Estimates, from a fitted model

Each compound, then its ML-estimated enthalpy of formation from the elements [eV/atom]
SnTe2: -0.21
cubic LaKRb2Br6 [Fm-3m, No. 225]: -2.1
CaO2: -2.3
InTe0.4257Al0.5643: -0.19
rhombohedral PrOF: -4.2
FeHf: -0.29
BiLa2F9: -3.7
Sr2Zr6Cu9As4Rh4: -0.66
MgAl2Au: -0.39
Ca3As2: -1.3
LuInBr3Cl3: -1.8
K3Na3LiGdCl10: -2.3
B4Sn3O12: -2.3
Li13Ge4: -0.36
Y2Cu2S5: -1.5
GdLiCs2Cl6: -2.5
Ca5P3: -1.2
Ce2Sb5F21: -3.0
Sb2H4NF11: -1.8
tetragonal Al3Ta5 [I4/mcm, No. 140]: -0.27
La2Ge: -0.72
LaH18I3O9: -1.1
SiH4: 0.03
RuNaNO: -0.72